Approximate values from a learned model for known or invented materials:

[ML-r2SCAN+rVV10] monolayer InSe on Hf(0001): rigid work of separation = 4.6 J/m²
[ML-r2SCAN+rVV10] monolayer PtSe2 on Cd(10-10): rigid work of separation = 0.5 J/m²
[ML-r2SCAN+rVV10] monolayer WSi2N4 on TaN(100): rigid work of separation = 0.8 J/m²
[ML-r2SCAN+rVV10] VN(100)–SnSe₂ monolayer interface: rigid work of separation = 0.9 J/m²
[ML-r2SCAN+rVV10] Ru(0001)–SnSe₂ monolayer interface: rigid work of separation = 5.2 J/m²
[ML-r2SCAN+rVV10] Cu(111)–SnSe₂ monolayer interface: rigid work of separation = 1.8 J/m²
[ML-r2SCAN+rVV10] monolayer GeS on ZrN(100): rigid work of separation = 1.4 J/m²
[ML-r2SCAN+rVV10] monolayer WSSe (S side down) on Zn(10-10): rigid work of separation = 0.4 J/m²
[ML-r2SCAN+rVV10] monolayer SnS on Pt3Sn(111): rigid work of separation = 1.7 J/m²
[ML-r2SCAN+rVV10] CoSi₂(110)–MoTe₂ monolayer interface: rigid work of separation = 0.8 J/m²
[ML-r2SCAN+rVV10] Al(111)–GeS monolayer interface: rigid work of separation = 0.6 J/m²
[ML-r2SCAN+rVV10] MoSi₂(110)–MoSSe monolayer (Se side down) interface: rigid work of separation = 0.8 J/m²
[ML-r2SCAN+rVV10] AuAl₂(111)–PbI₂ monolayer interface: rigid work of separation = 0.3 J/m²
[ML-r2SCAN+rVV10] Ag(110)–MoTe₂ monolayer interface: rigid work of separation = 0.8 J/m²
[ML-r2SCAN+rVV10] TiS₂–Bi₂Te₃ monolayer interface: rigid work of separation = 0.3 J/m²
[ML-r2SCAN+rVV10] Mo(100)–h-BN monolayer interface: rigid work of separation = 1.5 J/m²
[ML-r2SCAN+rVV10] Ca₂N–Bi₂Te₃ monolayer interface: rigid work of separation = 2.0 J/m²
[ML-r2SCAN+rVV10] NiTe₂–MoSe₂ monolayer interface: rigid work of separation = 0.3 J/m²
[ML-r2SCAN+rVV10] ZrSiS–α-In₂Se₃ monolayer (octahedral In down) interface: rigid work of separation = 0.3 J/m²
[ML-r2SCAN+rVV10] monolayer InSe on Pt3Sn(111): rigid work of separation = 0.6 J/m²
[ML-r2SCAN+rVV10] Rh(111)–MoSSe monolayer (S side down) interface: rigid work of separation = 1.6 J/m²
[ML-r2SCAN+rVV10] Pt₃Sn(111)–GaS monolayer interface: rigid work of separation = 0.4 J/m²
[ML-r2SCAN+rVV10] Mo(110)–phosphorene monolayer interface: rigid work of separation = 4.8 J/m²
[ML-r2SCAN+rVV10] monolayer PtTe2 on Mo(111): rigid work of separation = 2.6 J/m²
[ML-r2SCAN+rVV10] Cu(100)–WSi₂N₄ monolayer interface: rigid work of separation = 0.5 J/m²
[ML-r2SCAN+rVV10] monolayer GaS on Ir(110): rigid work of separation = 1.4 J/m²
[ML-r2SCAN+rVV10] monolayer SnSe on CoSi2(111): rigid work of separation = 0.9 J/m²
[ML-r2SCAN+rVV10] Au(100)–arsenene monolayer interface: rigid work of separation = 1.0 J/m²
[ML-r2SCAN+rVV10] As(011̄2)–HfS₂ monolayer interface: rigid work of separation = 0.3 J/m²
[ML-r2SCAN+rVV10] Zr(101̄0)–HfSe₂ monolayer interface: rigid work of separation = 2.2 J/m²
[ML-r2SCAN+rVV10] monolayer h-BN on IrTe2: rigid work of separation = 0.2 J/m²
[ML-r2SCAN+rVV10] Re(0001)–ZrS₂ monolayer interface: rigid work of separation = 1.8 J/m²